Output of a DFT surrogate for known or invented materials (not simulated directly):

Fe₆AuZnN₂ in Fm-3m
functional: ML-r2SCAN
cohesive energy with spin-orbit coupling: 4.34 eV/atom

SrSeCuSn in F-43m
functional: ML-r2SCAN
cohesive energy with spin-orbit coupling: 3.61 eV/atom